These calculated values have been blurred a little, so none is exact

formula & system & functional & binding energy (positive if they attract) (Sc_Hf(0) + Ti_Hf(0) → Sc_Hf–Ti_Hf(0)) [eV] \\
\hline
monoclinic HfO2 & Sc on Hf's site next to Ti on Hf's site & approximate HSE06 & -0.09 \\